# Surrogate-model predictions (not simulated directly)

ML-r²SCAN+rVV10 run on Bi2AgTe3Cl (P21/m) finished: F_vib including zero-point energy at 50 K = 15 meV atom⁻¹